Estimated by a model fitted to DFT

Q: What does ML-estimated DFT-HSE06 give for Sr_Al–Ti_Al in wurtzite AlN in No. 186 (remark: shallow levels aren't counted)?
A: The ε(0/−) − E_v is 4.2 eV.